* amorphous Zr₀.₆Si₀.₄O₁.₂₂N₀.₅₂ gate dielectric on GaN: ML-r2SCAN with hybrid band edges (remark: a learned potential made the glass; this method failed a lab check) conduction-edge offset (insulator relative to the semiconductor) 1.43 eV
* (Ag,Y)O_x-inserted amorphous SiO₂/HfO₂ at a cation dose of 3.6×10¹⁴ cm⁻² (50% Ag, 50% Y): ML-r2SCAN meta-GGA (remark: a learned potential made the glass; this method failed a lab check; the HfO2 is largely crystalline) threshold-voltage change (ΔV_TH) -0.855 V
* HfN/Ge(111) contact: ML-r2SCAN with HSE06 band edges (remark: this method failed a lab check) electron barrier height 0.62 eV
* (21̄0)-oriented BaSe₄V surface (No. 1), from the bulk band edges: ML-r2SCAN meta-GGA ionization potential 4.99 eV